Rough figures, taken from calculations and perturbed at random

approximate HSE06 run on silicon, In on Si's site next to interstitial Si finished: binding energy (positive if they attract) (In_Si(-1) + Si_i(+1) → In_Si–Si_i(0)) = 0.83 eV
approximate HSE06 run on 4H-SiC, S_C substitution paired with an O_i interstitial (remark: S_C–O_i(+2) is lower with its parts further apart) finished: association energy for S_C(+2) + O_i(0) → S_C–O_i(+2) = -0.31 eV
approximate HSE06 run on polar orthorhombic HfO2, Sr on Hf's site next to Sr on Hf's site finished: binding energy for Sr_Hf(-2) + Sr_Hf(0) → Sr_Hf–Sr_Hf(-2) = 0.3 eV